Rough figures, taken from calculations and perturbed at random

4H-silicon carbide, Cr_i diffusion, 1+ charge state, unpaired electrons: 1 / approximate DFT (r2SCAN) (remark: If the spin changes on the way, to 3 unpaired electrons, the barrier in r2SCAN could be as low as 3.01 eV; If the spin changes on the way, to 3 unpaired electrons, the barrier in HSE06 could be as low as 3.01 eV; If the spin changes on the way, to 5 unpaired electrons, the barrier in r2SCAN in the smaller cell could be as low as 3.12 eV) / migration energy for two-dimensional diffusion in the (0 0 1) plane 3.37 eV
corundum alumina, V_Al-mediated In_Al diffusion, 3- charge state / approximate hybrid DFT (HSE06) / E_mig for 3D diffusion 2.46 eV
zinc-blende ZnS, Na_i diffusion, 1+ charge state / approximate DFT (r2SCAN) / E_mig for 3D diffusion 0.97 eV
zinc-blende cadmium telluride, V_Cd-mediated Ca_Cd diffusion, 2- charge state / approximate DFT (r2SCAN) / E_mig for 3D diffusion 0.7 eV